A fitted model's guesses for real and hypothetical materials

We ran ML-r2SCAN meta-GGA on the K<sub>2</sub>O<sub>7</sub>P<sub>2</sub>Sn(11-2) surface in P2<sub>1</sub>/c and found that its ionization potential (IP) is 5.66 eV. When the Ba<sub>15</sub>Cu<sub>4</sub>Ni<sub>5</sub>O<sub>24</sub>(11-1) surface in P2/m is calculated with ML-r2SCAN meta-GGA, the ionization potential (IP) is 2.82 eV.